Surrogate-model predictions

With ML-r2SCAN+rVV10, we obtain for Ba3GeO(010) on a Sr2ZnN2(001) substrate a W_sep of 0.78 J m-2. Calculations on NbTe4(110) on a Ba3As2O8(01-15) substrate with ML-r2SCAN+rVV10 (remark: this method failed a lab check: work of separation) yield a W_sep of 0.33 J m-2. With ML-r2SCAN+rVV10, we obtain for Hf3Ge(100) on a SrMoO4(001) substrate (remark: this method failed a lab check: work of separation) a W_sep of 2.09 J m-2. Calculations on Cu(110) on an InS(100) substrate with ML-r2SCAN+rVV10 (remark: this method failed a lab check: work of separation) yield a W_sep of 1.41 J m-2. Calculations on Hf3AlN(001) on a BaNiO3(10-10) substrate with ML-r2SCAN+rVV10 (remark: this method failed a lab check: work of separation) yield a W_sep of 3.79 J m-2. With ML-r2SCAN+rVV10, we obtain for Fd-3m SrPd2(111) on Fm-3m Ca(100) a W_sep of 1.65 J m-2. Calculations on cubic GaN(110) on a CoF2(100) substrate with ML-r2SCAN+rVV10 yield a W_sep of 2.67 J m-2. Calculations on Ca2Ta2O7(110) on a MgSc2S4(110) substrate with ML-r2SCAN+rVV10 yield a W_sep of 0.77 J m-2. With ML-r2SCAN+rVV10, we obtain for PtCoO2(0001) on a hexagonal MoTe2(0001) substrate (remark: this method failed a lab check: work of separation) a W_sep of 2.25 J m-2. With ML-r2SCAN+rVV10, we obtain for cubic PbTiO3(110) on a BaWO4(001) substrate a W_sep of 0.75 J m-2. With ML-r2SCAN+rVV10, we obtain for TaB(010) on a W5Si3(110) substrate a W_sep of 5.18 J m-2. Calculations on TiO2(100) [P4_2/mnm] on a HfSe2(0001) substrate with ML-r2SCAN+rVV10 yield a W_sep of 0.2 J m-2.